Provenance: each value below was estimated by a machine-learned model emulating the named method, and none was calculated or measured. Some random noise has been added.

With exchange and correlation described by estimated hybrid DFT (HSE06), the binding energy (energy cost of separating the pair) for neutral defects for the complex formed by the Zn self-interstitial and P incorporated on the Se sublattice in zinc selenide (ZnSe) is about 2.8 eV.
In the estimated hybrid DFT (HSE06) description of the iron–niobium complex (Fe_{i}–Nb_{i}) in h-BN, the binding energy Eb for neutral pair from neutral constituents (positive if bound) is about 1.9 eV.
The value we adopt for the estimated hybrid DFT (HSE06) binding energy Eb (neutral defects, energy cost of separating the pair) of Ru on La's site next to interstitial Co in rhombohedral LaAlO3 (R-3c) is 2.5 eV.
Result for an interface holding B at an areal density of 11.7 nm^-2 between Sn(100) and B-ended aluminium diboride-type ScB2(0001) (remark: not checked against measurements), estimated DFT (r2SCAN) level, work of separation: 0.7 J/m2.
Based on estimated DFT (r2SCAN), the dopant segregation energy for interstitial Co at the junction of Cu (fcc) and Ge(110) (remark: an idealized interface) is estimated at -1.19 eV.
Estimated DFT (r2SCAN) | an extra Zn atom between lattice sites at the interface that Si(110) forms with Rh2Sb (remark: an idealized interface) | best-site segregation energy | -2.1 eV
The predicted Eb (positive = bound) for neutral pair from neutral constituents for a Ru–Al defect pair (Ru_i–Al_i) in GaSb, using estimated hybrid DFT (HSE06), is 1.87 eV.
For the relaxed separation work of Ta(110)/In2O3(110) (bixbyite type) with 2.8 atoms/nm² of F between film and substrate (remark: this method failed a lab check: a work of adhesion's change between two substrates), estimated r2SCAN+rVV10 yields about 2.9 J/m2.
The estimated hybrid DFT (HSE06) data give the complex binding energy (neutral pair from neutral constituents, positive means attraction) for interstitial copper next to interstitial aluminum in α-SnO as 0.0 eV.
Here the relaxed work of separation for the Al(111)/TaN(11-20) (ε-TaN type) boundary decorated with an amount of O equivalent to 1 ML (remark: this method has passed no lab check, and failed one on pairs that react) is given by estimated r2SCAN+rVV10 as about 1.6 J/m2.
In the estimated DFT (r2SCAN) description of a substitutional Te atom located at the Ge(001)/Lu5Si3 (relaxed from COD 7222809) boundary (remark: an idealized interface), the best-site segregation energy (interface minus semiconductor interior) is about -2.9 eV.
Based on estimated DFT (r2SCAN), the relaxed separation work for a layer of V(110) on a substrate of TiO2(100) (rutile type) with Al at a coverage of 0.77 ML sandwiched between them (remark: not checked against measurements) is estimated at 1.3 J/m2.
Estimated DFT (r2SCAN) interface segregation energy (referenced to the dopant inside the semiconductor, negative if the best interface site attracts it) for Ga occupying one Ge site where V3Rh meets Ge(111) (remark: an idealized interface): about -0.7 eV.
With estimated hybrid DFT (HSE06), the complex binding energy (positive means attraction) for neutral pair from neutral constituents for a substitutional rhenium atom complexed with hafnium at an interstitial site in α-Ge is about 2.01 eV.
Our estimated hybrid DFT (HSE06) estimate of the pair binding energy (positive means attraction) for neutral defects for a defect pair of a vacancy and vanadium on a lattice site in diamond cubic Si (Fd-3m, cubic) is 2.6 eV.
The complex binding energy (energy cost of separating the pair) for neutral pair from neutral constituents obtained with estimated hybrid DFT (HSE06) for interstitial N next to a B vacancy defect in hexagonal BN is about 6.1 eV.
Modelling the Mn–Mn complex (Mnᵢ–Mn_La) in hexagonal lanthanum oxide with estimated hybrid DFT (HSE06), one finds that the pair binding energy for neutral defects (isolated defects minus complex) is about 3.0 eV.
With estimated DFT (r2SCAN), the interface segregation energy for an interface between Hf0.7Al0.3O1.59N0.18 and SiGe(001) containing an extra Mn atom between lattice sites (remark: an idealized interface; a learned potential made the glass) is about -0.3 eV.
